These calculated values have been blurred a little, so none is exact

approximate hybrid DFT (HSE06) gives platinum on a lattice site adjacent to aluminum on a lattice site (Pt_Si–Al_Si) in c-Si an E_bind (EF at midgap, isolated defects minus complex) of 0.97 eV.
approximate hybrid DFT (HSE06) predicts that a missing nitrogen atom adjacent to boron replacing gallium (v_N–B_Ga) in wurtzite GaN has an E_bind (neutral defects, isolated defects minus complex) of 0.98 eV.